# Neural-network predictions for real and hypothetical materials

[ML-r2SCAN] Ti impurity in Rh at T = 650 K: ΔG_seg at grain boundaries = -0.16 eV